Machine-learning estimates, not calculations

Task: estimate the estimated r2SCAN+rVV10 result for a monoclinic Pd7Se2(100)/tetragonal CaCrO4(110) stack (remark: this method failed a lab check: work of separation).
Answer: work of separation 0.61 J/m²

Q: What does estimated r2SCAN+rVV10 give for an orthorhombic Pt2Ge3(100)/tetragonal MoSi2(110) stack?
A: The work of separation is 2.97 J/m².

Q: What does estimated r2SCAN+rVV10 give for an orthorhombic ZrGe2(021)/rhombohedral BiI3(01-12) stack (remark: this method failed a lab check: work of separation)?
A: The work of separation is 0.5 J/m².

Task: estimate the estimated r2SCAN+rVV10 result for a hexagonal Hf(0001)/cubic Th(100) stack.
Answer: work of separation 2.79 J/m²

Task: estimate the estimated r2SCAN+rVV10 result for the interface between Au(001) and MoN(0001) (remark: this method has passed no lab check, and failed one on pairs that react).
Answer: work of separation 1.92 J/m²

Q: What does estimated r2SCAN+rVV10 give for a hexagonal Hf(0001)/hexagonal Nb2GaC(0001) stack?
A: The work of separation is 5.03 J/m².

Task: estimate the estimated r2SCAN+rVV10 result for a cubic YMg(110)/monoclinic Ni5Ge3(100) stack.
Answer: work of separation 3.32 J/m²

Task: estimate the estimated r2SCAN+rVV10 result for a rhombohedral Ga2O3(01-12)/rhombohedral GeSb2Te4(0001) stack.
Answer: work of separation 0.4 J/m²

Q: What does estimated r2SCAN+rVV10 give for a cubic PaAs(100)/cubic SrHg(111) stack?
A: The work of separation is 1.15 J/m².

Q: What does estimated r2SCAN+rVV10 give for a tetragonal MnPt(001)/hexagonal NbN(10-10) stack?
A: The work of separation is 3.63 J/m².

Task: estimate the estimated r2SCAN+rVV10 result for a cubic LaMg(100)/orthorhombic CaSnO3(001) stack (remark: this method failed a lab check: work of separation).
Answer: work of separation 3.58 J/m²

Task: estimate the estimated r2SCAN+rVV10 result for Pm-3n V3Si(100) on P4/nmm ThOTe(001) (remark: this method failed a lab check: work of separation).
Answer: work of separation 1.17 J/m²

Task: estimate the estimated r2SCAN+rVV10 result for a cubic LuRh2(110)/TaN(10-11) (P-62m) stack.
Answer: work of separation 3.56 J/m²

Q: What does estimated r2SCAN+rVV10 give for a rhombohedral ZnTiO3(0001)/cubic CaF2(111) stack?
A: The work of separation is 0.57 J/m².

Task: estimate the estimated r2SCAN+rVV10 result for a cubic CuAu3(110)/cubic RbGeI3(110) stack (remark: this method failed a lab check: work of separation).
Answer: work of separation 0.71 J/m²

Task: estimate the estimated r2SCAN+rVV10 result for Fm-3m HfN(100) on P6/mmm TaB2(10-11).
Answer: work of separation 2.27 J/m²

Task: estimate the estimated r2SCAN+rVV10 result for an orthorhombic ScGe(001)/cubic MgPd(111) stack.
Answer: work of separation 2.67 J/m²

Q: What does estimated r2SCAN+rVV10 give for a hexagonal Ta3AlC2(0001)/cubic PrCd(100) stack?
A: The work of separation is 2.97 J/m².

Task: estimate the estimated r2SCAN+rVV10 result for I4/mmm Pt2Si(112) on P4/mbm Ta3B2(111).
Answer: work of separation 4.14 J/m²

Q: What does estimated r2SCAN+rVV10 give for Cmce Ga(111) on Im-3m Fe(110)?
A: The work of separation is 3.4 J/m².

Q: What does estimated r2SCAN+rVV10 give for an orthorhombic FeB(110)/cubic SrMg(100) stack?
A: The work of separation is 2.42 J/m².

Task: estimate the estimated r2SCAN+rVV10 result for a tetragonal W5Si3(101)/cubic Co(111) stack.
Answer: work of separation 4.53 J/m²

Task: estimate the estimated r2SCAN+rVV10 result for a cubic CoSi(110)/cubic GaSb(110) stack (remark: this method failed a lab check: work of separation).
Answer: work of separation 1.44 J/m²

Task: estimate the estimated r2SCAN+rVV10 result for a rhombohedral RbTbS2(10-14)/cubic K2Te(110) stack.
Answer: work of separation 0.34 J/m²